Surrogate-model predictions

According to ML-estimated r2SCAN+rVV10, orthorhombic YGe(010)/orthorhombic SrZrO3(001) (remark: this method failed a lab check: work of separation) has a work of separation of 1.4 J/m². At the ML-estimated r2SCAN+rVV10 level, C15 NdPt2(110)/rhombohedral RbDyO2(10-14) (remark: this method failed a lab check: work of separation) shows a work of separation of 1.4 J/m². At the ML-estimated r2SCAN+rVV10 level, cubic ZrMo2(111)/cubic Fe4N(111) shows a work of separation of 5.2 J/m². At the ML-estimated r2SCAN+rVV10 level, orthorhombic Ca2Ge(100)/tetragonal BaZrN2(001) shows a work of separation of 1.1 J/m². According to ML-estimated r2SCAN+rVV10, cubic RbF(100)/PbFCl-type CaHBr(001) has a work of separation of 0.2 J/m². According to ML-estimated r2SCAN+rVV10, CuZn(110) on V-ended SrVO3(001) (cubic perovskite structure) (remark: this method has passed no lab check, and failed one on pairs that react) has a work of separation of 1.1 J/m². According to ML-estimated r2SCAN+rVV10, cubic YH2(110)/cubic CdSe(100) (remark: this method failed a lab check: work of separation) has a work of separation of 1.4 J/m². According to ML-estimated r2SCAN+rVV10, cubic Mo3Ge(110)/cubic BeS(110) (remark: this method failed a lab check: work of separation) has a work of separation of 1.8 J/m². At the ML-estimated r2SCAN+rVV10 level, F-43m CuI(110) on I41/amd ZrSiO4(100) shows a work of separation of 0.6 J/m². According to ML-estimated r2SCAN+rVV10, cubic YbHg(111)/rhombohedral SnSb2Te4(0001) (remark: this method failed a lab check: work of separation) has a work of separation of 1.8 J/m². At the ML-estimated r2SCAN+rVV10 level, fluorite-type NiSi2(110)/cubic BaF2(111) (remark: this method failed a lab check: work of separation) shows a work of separation of 0.4 J/m². At the ML-estimated r2SCAN+rVV10 level, Nb(110) in contact with W-ended W2B(001) (CuAl2 structure) (remark: this method has passed no lab check, and failed one on pairs that react) shows a work of separation of 5.7 J/m². At the ML-estimated r2SCAN+rVV10 level, cubic TaN(100)/trigonal Mg3Nb6O11(01-12) (remark: this method failed a lab check: work of separation) shows a work of separation of 2.3 J/m². According to ML-estimated r2SCAN+rVV10, orthorhombic Cu3Sn(100)/tetragonal Ba2ZnN2(110) (remark: this method failed a lab check: work of separation) has a work of separation of 1 J/m². According to ML-estimated r2SCAN+rVV10, P63/mmc V2GaC(10-10) on P4/nmm SrHBr(001) (remark: this method failed a lab check: work of separation) has a work of separation of 0.3 J/m². According to ML-estimated r2SCAN+rVV10, tetragonal Hf2Si(001)/tetragonal Ti4O5(001) has a work of separation of 3.3 J/m². At the ML-estimated r2SCAN+rVV10 level, scheelite-type SrZnF4(001)/cubic LaAlO3(110) shows a work of separation of 1.6 J/m². At the ML-estimated r2SCAN+rVV10 level, TaN(10-10) [P-62m]/cubic Ba3SnO(111) shows a work of separation of 2.3 J/m². According to ML-estimated r2SCAN+rVV10, cubic Nb3Al2C(100)/tetragonal Nb3B2(100) has a work of separation of 4.3 J/m². According to ML-estimated r2SCAN+rVV10, cubic FeCo(110)/cubic PtSn2(110) has a work of separation of 2.9 J/m². According to ML-estimated r2SCAN+rVV10, oP10-CrB4(100)/cubic Si(110) (remark: this method failed a lab check: work of separation) has a work of separation of 3.7 J/m². At the ML-estimated r2SCAN+rVV10 level, orthorhombic Nb2C(100)/B2 TiRe(111) shows a work of separation of 5.1 J/m². According to ML-estimated r2SCAN+rVV10, Pm-3m TiIr3(100) on Cmcm YGe(111) has a work of separation of 3.8 J/m². At the ML-estimated r2SCAN+rVV10 level, 1T'-MoTe2(001)/orthorhombic BaZnOS(110) (remark: this method failed a lab check: work of separation) shows a work of separation of 0.5 J/m². At the ML-estimated r2SCAN+rVV10 level, tetragonal BaNb4O6(100)/cubic MgAl2O4(100) (remark: this method failed a lab check: work of separation) shows a work of separation of 2.1 J/m². According to ML-estimated r2SCAN+rVV10, Cu3Au(111) on Al2O3(01−12) (corundum structure) (remark: this method failed a lab check: a work of adhesion's change between two substrates) has a work of separation of 1.2 J/m². According to ML-estimated r2SCAN+rVV10, Fm-3m Na2O(111) on P3121 Te(10-10) has a work of separation of 0.3 J/m². At the ML-estimated r2SCAN+rVV10 level, fcc Co(100)/orthorhombic Ag2BaSnS4(001) (remark: this method failed a lab check: work of separation) shows a work of separation of 2.1 J/m². According to ML-estimated r2SCAN+rVV10, hexagonal Tm(10-10)/tetragonal Zr3Si(100) has a work of separation of 2.8 J/m². At the ML-estimated r2SCAN+rVV10 level, bcc Nb(100)/CsCl-type SmRh(100) shows a work of separation of 4.6 J/m². At the ML-estimated r2SCAN+rVV10 level, fcc Au(110)/cubic HoTe(100) shows a work of separation of 1.9 J/m². At the ML-estimated r2SCAN+rVV10 level, orthorhombic Bi2SiO5(100)/α-B6O(01-12) shows a work of separation of 3.9 J/m².